A machine-learned model estimated all of the following values to approximate the stated functional; they are not calculations or measurements. Some random noise has been added.

ML-estimated r2SCAN puts the segregation energy (dopant energy at the best interface site minus that inside the semiconductor) for Pd at an interstitial site located at the Ge(110)/NiSi boundary (remark: an idealized interface) at -1.9 eV.
In this work, the neutral-pair binding energy for the nearest-neighbour pair of the Co interstitial and one Mg atom in place of a host Ge atom in SiGe, ordered as zinc blende (the real alloy is random) at the ML-estimated HSE06 level is 1.79 eV.
For H at an interstitial site adjacent to an empty As lattice site in AlAs, the association energy (energy released on pairing, with all species neutral) at the ML-estimated HSE06 level of theory is 2.8 eV.
ML-estimated HSE06 predicts the binding energy (energy released when two neutral defects form a neutral pair) for C substituting for Si adjacent to a single Ag atom replacing Si in Si (Fd-3m) to be 0.2 eV.
With ML-estimated r2SCAN, the relaxed separation work for Au(111)/lithium niobate-type LiTaO3(10-10) with 9.2 Cl atoms per square nanometre between film and substrate (remark: not checked against measurements) is 0.13 J/m2.
Using ML-estimated HSE06, we find that the pair binding strength (energy by which the neutral pair lies below its separate neutral constituents) for Ni at an interstitial site and substitutional Be on the Ge site on neighbouring sites in SiGe, ordered as zinc blende (the real alloy is random) is 1.9 eV.
The ML-estimated HSE06 pair binding energy (neutral charge states, negative if unbound) for Cu at a site normally held by Ge and Br on the Ge sublattice in adjacent positions in the SiGe lattice is 2.07 eV.
For the energy of segregation (dopant at the optimal interface site minus dopant in the semiconductor) of the Bi-on-Ge substitution in the interfacial region of ScPt3/Ge(001) (remark: an idealized interface), ML-estimated r2SCAN yields -0.66 eV.
Question: For Ta-ended TaN(10-11) (tungsten carbide structure) coated with Ga(010), with an amount of Cl equivalent to 0.60 ML at the boundary (remark: this method has passed no lab check, and failed one on pairs that react), what is the relaxed separation work (lower of the values for leaving the impurity on the film or on the substrate) in ML-estimated r2SCAN+rVV10? Answer: 1.4 J/m².
